A fitted model's guesses for known or invented materials (not simulated directly)

InGaAs (12.5% In)/In0.125Ga0.875As0.5Sb0.5 heterostructure on a (001) InP substrate
functional: ML-HSE06 with spin–orbit coupling
remark: this method failed a lab check
barrier height for electrons going from the first layer to the second layer: 0.29 eV

Tl5AgS8 (space group P-4), N on S's site
functional: ML-r²SCAN+rVV10 with HSE06 band edges
remark: further charges may be stable
E(0/−1) - E_VBM: 0.62 eV

CInW2 (space group P6_3/mmc, #194), In_W + W_In antisite pair, charge: 0
functional: ML-r²SCAN
antisite pair formation energy (nearby sites): 2.56 eV

AgHf4S8 (space group R-3m, #166)
functional: ML-r²SCAN
predicted energy gap: 0.00 eV

PbHfO3/SrZr0.75Hf0.25O3 heterostructure on a (001) LaInO3 substrate
functional: an ML model of a dielectric-dependent hybrid with spin–orbit coupling
remark: this method failed a lab check
barrier height for electrons going from the first layer to the second layer: 1.32 eV

non-crystalline Si26.9Ta4.8La2.8O56.3N9.2
functional: an ML model of a learned potential
density: 3.42 g/cm³

R-3m PtCoO2(11-20) on P4/nbm BaAl2Te4(100)
functional: ML-r²SCAN+rVV10 with HSE06 band edges
remark: this method failed a lab check
n-type Schottky barrier height: 0.94 eV

non-crystalline Si-Ta-O (cation ratio Si:Ta = 88:12)
functional: ML-r²SCAN
remark: a learned potential made the glass
static dielectric constant: 4.64